Nb2Si11Pt6Au (C2/m) | ML-r2SCAN | bulk elastic modulus: 178 GPa
InGa3P4 (I-42m), (102)-oriented surface | ML-r2SCAN | ionisation energy: 5.54 eV
Bi4Te3Se3 (R3m), Te vacancy, in the growth that favours it most | ML-r²SCAN+rVV10 with HSE06 band edges (remark: further charges may be stable) | ΔHf (EF = E_VBM + Eg/2): 0.86 eV
stack with a mixed oxide of beryllium (50%) and strontium (50%) between amorphous SiO2 and amorphous HfO2 at a coverage of 10.9×10¹⁴ cations/cm² | ML-r2SCAN (remark: a learned potential made the glass; this method failed a lab check; the HfO2 is largely crystalline) | change in threshold voltage: -0.661 V
Cd10HgTe10S (R-3m) | ML-r²SCAN and r²SCAN+rVV10 | static dielectric constant ε0: 19.3
Nb5Mo4Co (P4/mmm) | ML-r2SCAN | E_f: -0.08 eV/atom
Fm-3m TiC(100)/P-3m1 Nd2O2S(0001) interface | ML-r²SCAN+rVV10 (remark: this method failed a lab check) | W_sep: 1.21 J/m2
melt-quenched amorphous (TiO2)0.491(Ta2O5)0.19(GeO2)0.282(Nb2O5)0.037 | ML-r²SCAN+rVV10 (remark: a learned potential made the glass) | formation energy: -2.82 eV/atom
Al3Te5 (P-1), (10-2) surface | ML-r²SCAN+rVV10 | γ_surf: 0.27 J/m2
Sr2Ca8Al10SnSb (R-3m) | ML-r2SCAN | plasma frequency ωp: 2.22 eV
ZnCoF6 (P-1), single Zn ↔ Co site swap, charge: 0 | ML-r2SCAN | antisite pair formation energy (nearby sites): 1.62 eV
Zn3In6Ag9Ge7Ir4 (C2/c) | ML-r2SCAN | plasma frequency ωp: 3.07 eV
melt-quenched amorphous (SrO)0.785(SiO2)0.168(Al2O3)0.047 | ML-r²SCAN+rVV10 (remark: a learned potential made the glass) | formation energy: -3.16 eV/atom
V4Co2Ge3Mo2Ir (P21/m) | ML-r2SCAN | predicted Eg: 0.00 eV
Sr2La2O5 (Cmcm), antisite O on the Sr sublattice | ML-DD-RSH-CAM (remark: further charges may be stable) | (+/0) defect level above the top of the valence band: 1.70 eV
ScIn24Al7N32 (P-6m2), (10-10)-oriented surface | ML-r2SCAN | γ_surf: 1.47 J/m2